Surrogate-model predictions (not first-principles results).

the In$_x$Ga$_{1-x}$As (x = 0.75)/AlAs$_{1-x}$Sb$_x$ (x = 0.8125) heterojunction grown on GaSb(001) was studied in ML-HSE06 with spin–orbit coupling (remark: this method failed a lab check), where its conduction band offset E$_c$(AlAs$_{0.1875}$Sb$_{0.8125}$) − E$_c$(In$_{0.75}$Ga$_{0.25}$As) equals 1.29 eV.
Within ML-HSE06 with spin–orbit coupling, the GaAs$_{1-x}$Sb$_x$ (x = 0.625)/Ge heterojunction grown on GaAs(110) (remark: this method failed a lab check) is found to have a conduction band offset E$_c$(Ge) − E$_c$(GaAs$_{0.375}$Sb$_{0.625}$) of 0.03 eV.
Within ML-HSE06 with spin–orbit coupling, the In$_{0.1875}$Al$_{0.25}$Ga$_{0.5625}$As$_{0.3125}$Sb$_{0.6875}$/AlAs heterojunction grown on GaAs$_{0.25}$Sb$_{0.75}$(001) (remark: this method failed a lab check) is found to have a conduction band offset E$_c$(AlAs) − E$_c$(In$_{0.1875}$Al$_{0.25}$Ga$_{0.5625}$As$_{0.3125}$Sb$_{0.6875}$) of -0.11 eV.
Within ML-HSE06 with spin–orbit coupling, In0.6875Ga0.3125P/In0.375Al0.625As on GaAs(001) (remark: this method failed a lab check) is found to have a conduction band offset E$_c$(In$_{0.375}$Al$_{0.625}$As) − E$_c$(In$_{0.6875}$Ga$_{0.3125}$P) of 0.28 eV.